Machine-learning estimates for real and hypothetical materials (not calculations).

FeSc3Sn7 (space group Cmcm, No. 63) was studied in ML-r2SCAN, where its longitudinal speed of sound equals 4.10 km s⁻¹. Within ML-r2SCAN, Ti5InAl4 (space group P4/m) is found to have a longitudinal speed of sound of 6.90 km s⁻¹. B5Co3Ru (space group I41/amd, No. 141) was studied in ML-r2SCAN, where its longitudinal speed of sound equals 8.04 km s⁻¹. Within ML-r2SCAN, Ge4Sr3 (space group P42/mnm, No. 136) is found to have a longitudinal speed of sound of 4.10 km s⁻¹. Al3Li2Ni2 (space group I4/mmm, No. 139) was studied in ML-r2SCAN, where its longitudinal speed of sound equals 6.25 km s⁻¹. Within ML-r2SCAN, Mo2PtTi3 (space group P4/mmm, No. 123) is found to have a longitudinal speed of sound of 5.09 km s⁻¹. NdSe2Tl (space group R-3m, No. 166) was studied in ML-r²SCAN+rVV10, where its longitudinal speed of sound equals 3.32 km s⁻¹. Within ML-r2SCAN, Ca2Mn3V3 (space group P1, No. 1) is found to have a longitudinal speed of sound of 4.56 km s⁻¹.